Properties predicted by machine learning for materials that may not exist.

Calculations on SrGeTe3 in C2/c (at 300 K) with ML-r2SCAN+rVV10 yield a median velocity of the phonons responsible for heat conduction of 1.3 km s⁻¹.
With ML-r2SCAN meta-GGA, we obtain for MgIn2Hf in Fm-3m an average sound velocity of 2.3 km s⁻¹.